{"formula": "magnesium germanium nitride (MgGeN2)", "sg": "Pna21, orthorhombic", "case": "substitutional lithium on the magnesium site (Li_{Mg}), in the growth that favours it most", "xc": "ML-r2SCAN with HSE06 band edges", "remark": "further charges may be stable", "formation energy (charge 0, Fermi level at VBM) [eV]": 2.53}
{"formula": "CaMg2N2(0001) deposited on SrGeTeO6(11-20)", "xc": "ML-r2SCAN+rVV10", "potential step due to the interface dipole [eV]": -2.10}
{"formula": "Ba2LiN", "sg": "P42/nmc, tetragonal", "xc": "ML-r2SCAN", "interband contribution to ε2 at 1.25 eV": 4.26}
{"formula": "Cr2F3Ni3", "sg": "Cmcm, orthorhombic", "xc": "ML-r2SCAN", "C44 [GPa]": 26.0}
{"formula": "FrBiTe2", "sg": "R-3m", "xc": "ML-r2SCAN+rVV10", "vibrational contribution to the free energy at 50 K [meV per atom]": 10.8}
{"formula": "Os(0001) on BeO(11−20) (wurtzite structure)", "xc": "ML-r2SCAN+rVV10", "remark": "this method failed a lab check", "angle of contact [deg]": 139}
{"formula": "Ga3Pt2Y3", "sg": "Cmcm, orthorhombic", "xc": "ML-r2SCAN", "electronic density of states N(EF) with SO coupling [per eV per atom]": 0.575}
{"formula": "GeS4Th", "sg": "I41/a, tetragonal", "xc": "ML-r2SCAN+rVV10", "energy offset of the second conduction band from the first [eV]": 0.11}
{"formula": "In3La2Zn3", "sg": "Pmmm, orthorhombic", "xc": "ML-r2SCAN", "αs (opaque sample) [%]": 30.6}
{"formula": "La2MnO7Sb", "sg": "Imma, orthorhombic", "xc": "ML-r2SCAN+U shifted to the HSE06 gap", "static electronic birefringence": 0.120}
{"formula": "Al2Au3Mg", "sg": "P4/mmm, tetragonal", "xc": "ML-r2SCAN", "ε′(633 nm)": -28.9}
{"formula": "CoIrLaSn6", "sg": "P42nm, tetragonal", "xc": "ML-r2SCAN+U", "total magnetic moment per atom [μB per atom]": 0.000}
{"formula": "ordered Mg0.5Zn0.5SiP2", "sg": "I-4, tetragonal", "xc": "ML-r2SCAN", "maximum ωLO(Γ) [1/cm]": 512}
{"formula": "FrFeF4", "sg": "Pmma", "xc": "ML-r2SCAN+U shifted to the HSE06 gap", "zero-frequency electronic refractive index": 1.575}
{"formula": "gallium monophosphide (GaP)", "sg": "P63mc, hexagonal", "case": "substitutional ruthenium on the gallium site (Ru_{Ga})", "xc": "ML-r2SCAN, against HSE06's band edges", "energy separation between the deepest defect level and the nearest band edge [eV]": 0.92}
{"formula": "Y3NS3", "sg": "Pnma", "xc": "ML-r2SCAN", "Δn": 0.045}